I4/mmm Rb2HgO2(001) on Pnma Sb2Se3(100) by ML-r²SCAN+rVV10 (remark: this method failed a lab check) → interface separation energy 0.17 J/m^2
Ag(111) on BeO(11-20) by ML-r²SCAN+rVV10 (remark: this method failed a lab check) → interface separation energy 0.53 J/m^2
Ir2P(110) on ScNbO4(110), coincidence cell 2 by ML-r²SCAN+rVV10 (remark: this method failed a lab check) → interface separation energy 1.12 J/m^2
PtSn2(111) on bcc W(110) by ML-r²SCAN+rVV10 (remark: this method failed a lab check) → interface separation energy 2.60 J/m^2